Surrogate-model predictions

[estimated r²SCAN+rVV10] Fdd2 Y3Ge5(010) on C2/m Sr2Ru3O10(100): ideal work of separation (W_sep) = 3.1 J m⁻²
[estimated r²SCAN+rVV10] tetragonal Pt3Ge (211) covered by tetragonal TaMoN (001): ideal work of separation (W_sep) = 2.3 J m⁻²
[estimated r²SCAN+rVV10] Pmmn Cu3Sn(100) on R-3c Al2O3(0001) (remark: this method failed a lab check: work of separation): ideal work of separation (W_sep) = 0.9 J m⁻²
[estimated r²SCAN+rVV10] Au(001) on Y-ended YB2(11−21) (aluminium diboride structure) (remark: this method has passed no lab check, and failed one on pairs that react): separation work = 3 J m⁻²